Surrogate-model predictions

With ML-estimated HSE06, we obtain for a complex of substitutional lithium on the hafnium sublattice and tungsten replacing a hafnium atom in monoclinic HfO2 in P21/c (remark: shallow levels aren't counted) a -1/-2 ionization level above the VBM of 3.61 eV.